Surrogate-model predictions

We ran surrogate HSE on the (Cᵢ + Feᵢ) complex in 4H-SiC and found that its binding energy of the complex for E_F at the VBM (> 0 is attractive) is -0.28 eV.
We ran surrogate HSE on In on Hf's site next to Na on Hf's site in monoclinic HfO2 (space group P21/c) and found that its binding energy of the complex for In(Hf)[1-] + Na(Hf)[3-] → (In(Hf)-Na(Hf))[4-] (> 0 is attractive) is -0.53 eV.